These calculated values have been blurred a little, so none is exact

[approximate HSE06] o-HfO2 [Pca21], Si_Hf substitution: transition level above valence band (+1/0) = 0.75 eV